Machine-learning estimates, not calculations

According to surrogate r2SCAN+rVV10, TiN(100) (Fm-3m) deposited on Ca(111) (Fm-3m) has a work of separation of 1.06 J/m².